Approximate values: calculated results with some random noise added.

Density functional theory with approximate DFT (r2SCAN) puts the segregation energy (from the interior of Si) for a substitutional S impurity (Ge or Si site) at the Si0.75Ge0.25-on-Si(110) interface (1.19×10¹⁴ cm⁻²) (remark: the alloy is an ordered stand-in) at 0.0 eV.
[approximate hybrid DFT (HSE06)] The transition level below conduction band (+1/0) for Si_{B}-Si_{B} in hexagonal BN is about 2.9 eV.
With exchange and correlation described by approximate r2SCAN (Ansatz, on a learned potential's structure, mesh ang: 24), the segregation energy per defect for W Σ3(112) with substitutional P at the expanded GB site is about -1.13 eV.
For the work of separation for the Ta-terminated TaN (10−11) (tungsten carbide structure)/Cu (001) interface, the approximate r2SCAN+rVV10 value is about 3.54 J/m².
Next is the aluminum dopant replacing germanium at site 3 of atomic plane 5 (coordinated by 1 Ge and 3 Si) at the interface between Si0.5Ge0.5 and amorphous Ti0.33(Si,Ge)0.67, sample 4, where approximate r2SCAN (VASP, relaxed) puts the shift of the electron barrier at 0.95 eV.
As for Ga substituting for Si in plane 5 (site 1, 4 Si neighbors) at the a-Ti0.50Si0.50/Si interface, sample 3, the segregation energy from the bulk with approximate r2SCAN (VASP, relaxed) comes out at -0.71 eV.
[approximate r2SCAN+rVV10] The work of separation for CuBSe2 (110) on FeBO3 (10-14) is 0.35 J/m².
When F on O's site next to a vacancy of Ge in rutile GeO2 (P42/mnm) (remark: the host may rearrange around F_O–v_Ge(0); F_O–v_Ge can rearrange into a lower defect) is treated with approximate PBE0, the transition level above valence band (0/-2) is about 1.47 eV.
Question: For Mo on In's site next to interstitial H in bixbyite In2O3 (Ia-3), what is the transition level below conduction band (+3/+2) in approximate hybrid DFT (HSE06)? Answer: about 0.6 eV.
Applied to CdS/ZnS0.375Te0.625 on InP(001), approximate HSE06+SOC gives the hole barrier from the first layer into the second as -1.11 eV.
The entry for Ge migration by the interstitial mechanism in Al2O3 (C2/m, θ-phase, charge +4) (remark: In r2SCAN a form with the displaced host atom further from the guest, or the host further rearranged, lies up to 0.2 eV below the lowest compact form) records the approximate hybrid DFT (HSE06) migration barrier (along [0 1 0]) as about 1.2 eV.
For the metastable transition level above valence band (+1/0) for C_{Si}-F_{i} in 4H-SiC (remark: the host may rearrange around C_Si–F_i(+1); the host may rearrange around C_Si–F_i(0); C_Si–F_i can rearrange into a lower defect), the approximate hybrid DFT (HSE06) value is about 1.38 eV.
In approximate HSE06+SOC, the electron barrier from the first layer into the second associated with the AlAs0.8125P0.1875/In0.4375Ga0.5625P interface, strained to GaAs (001) is 0.26 eV.
The hole barrier from the first layer into the second obtained with approximate HSE06+SOC for the In0.5Ga0.5As0.3125P0.6875/In0.3125Ga0.6875As interface, strained to InP (001) is -0.13 eV.
We consider ZrO2 with a crystalline Nb3MoN4 overlayer, with 2 O/nm² at the interface (remark: a learned potential made the glass), for which the approximate DFT (r2SCAN) unrelaxed work of separation is about 3.70 J/m².
In approximate DFT (r2SCAN), the lowest energy found relative to the nearest pair (charge 0, 4.37 Å apart) associated with F_{O}-La_{Zr} in zircon (ZrSiO4) is about 0.48 eV.
